Surrogate-model predictions

compound, symmetry, case, functional, result
bixbyite In2O3, Ia-3, "extra, interstitial Fe atom beside Cu replacing an In atom", ML-predicted HSE06, binding energy at E_F = mid-gap 2.63 eV
wurtzite AlN, -, C on N's site next to Sn on Al's site, ML-predicted HSE06, binding energy at E_F = the valence band's top -0.84 eV
B4 ZnO, -, Lu atom occupying a Zn site paired with interstitial Zn, surrogate HSE06, binding energy (Fermi level at mid-gap) -0.91 eV
InGaZnO4, P2/m, "Ca on the Ga site beside Al on the Zn site, an ordered alloy", ML-estimated HSE06, E_B (neutral) 2.9 eV